Crystal & Space group & System & Theory & Remark & Result \\
\hline
Hf$_{3}$VTe$_{6}$ & P$\bar{3}$1m & (2$\bar{1}$$\bar{1}$1)-oriented surface & ML-r2SCAN meta-GGA & - & work function Φ 4.4 eV \\
amorphous Y88Mo12 oxide & - & - & ML-r2SCAN+rVV10 & a learned potential made the glass & formation energy per atom (E$_{form}$) -3.6 eV atom⁻¹ \\
Co(ClO$_{3}$)$_{2}$ & P2$_{1}$ & - & ML-r2SCAN meta-GGA & without LO-TO splitting & maximum zone-center phonon frequency (no LO-TO splitting) 1091 cm^-1 \\
Ti$_{2}$ZnInGaAu & P6$_{3}$/mmc & (10$\bar{1}$1)-oriented surface & ML-r2SCAN meta-GGA & - & surface energy 1.4 J/m^2 \\
La$_{3}$CBi & Pm$\bar{3}$m & (110)-oriented surface & ML-r2SCAN+rVV10 & - & work function Φ 2.5 eV \\
C$_{12}$H$_{12}$O$_{2}$S & P1 & - & ML-r2SCAN+rVV10 & - & conduction-band effective mass 6 m₀ \\
glassy 63.6SiO$_{2}$·13.6P$_{2}$O$_{5}$·12.5MgO·10.2GeO$_{2}$ & - & - & ML-r2SCAN meta-GGA & a learned potential made the glass & static dielectric constant ε$_{0}$ 4.6 \\
amorphous Hf46Si26Sc21Al7 oxide & - & - & ML-r2SCAN with HSE06's shift & a learned potential made the glass; this method failed a lab check & estimated E$_{g}$ (Tauc) 5.8 eV \\
vanadium disilicide/cadmium selenide (000$\bar{1}$) & - & - & ML-r2SCAN meta-GGA & - & specific interfacial energy 1.6 J/m^2 \\
InW$_{4}$Se$_{8}$ & F$\bar{4}$3m & (100)-oriented surface, from the bulk band edges & ML-HSE06 hybrid DFT & - & E$_{vac}$ − E$_{VBM}$ 5.2 eV \\
sodium(110)/lanthanum gallate (100) interface & - & - & ML-r2SCAN+rVV10 & this method failed a lab check & separation work 0.9 J/m^2 \\
KTa0.25Sb0.75O3/KTa0.75Sb0.25O3 on K0.5Na0.5NbO3(001) & - & - & an ML model of a dielectric-dependent hybrid + spin-orbit coupling & this method failed a lab check & valence band offset of KTa$_{0.25}$Sb$_{0.75}$O$_{3}$ with respect to KTa$_{0.75}$Sb$_{0.25}$O$_{3}$ -0.1 eV \\
YAl$_{12}$Si$_{6}$ & I4mm & - & ML-r2SCAN meta-GGA & - & shear modulus 29 GPa \\
Ba$_{4}$MgRe$_{2}$O$_{12}$ & R3m & - & ML-r2SCAN meta-GGA & - & heat of formation -2.7 eV atom⁻¹ \\
MnCr$_{2}$VO$_{8}$ & Cmmm & - & ML-r2SCAN+U & without LO-TO splitting & maximum zone-center phonon frequency (no LO-TO splitting) 767 cm^-1 \\
HgSbAs & C2/m & (101)-oriented surface & ML-RPBE & - & H adsorption energy (RPBE) 0.4 eV \\
ruthenium(0001)/diamond-type carbon(111) interface & - & - & ML-r2SCAN+rVV10 & this method failed a lab check & separation work 2.7 J/m^2 \\
P4/nmm ZrSiSe(001) on R-3m CuGaO2(01-12) & - & - & ML-r2SCAN+rVV10 with HSE06 band edges & this method failed a lab check & n-SBH 1.3 eV \\
Na$_{4}$GeV$_{2}$SiO$_{10}$ & P$\bar{4}$m2 & - & ML-r2SCAN+U & - & conduction-band effective mass 7 m₀ \\
SrMg$_{3}$In$_{2}$ & C2/m & - & ML-r2SCAN meta-GGA & - & compression modulus 37 GPa \\
MgCd4S5 & R3m & Li on Cd's site, in the growth that favours it most & ML-r2SCAN+rVV10 with HSE06 band edges & further charges may be stable & energy of defect formation with the Fermi level at the gap centre 0.3 eV \\
LiGeSe$_{2}$ & P2$_{1}$/c & Se-on-Li antisite (Se$_{Li}$) & ML-r2SCAN+rVV10 with HSE06 band edges & further charges may be stable & charge-state transition level (0/−) referenced to the VBM 1.1 eV \\
a-SiO$_{2}$/(W,Yb)O$_{x}$/a-HfO$_{2}$ (W:Yb = 50:50 in the interlayer) & - & - & ML-r2SCAN meta-GGA & a learned potential made the glass; this method failed a lab check; the HfO2 is largely crystalline & Vth change -0.10 V \\
PbZnP2O7 & P21/c & - & ML-DFT (PBEsol) & - & shear modulus 34 GPa \\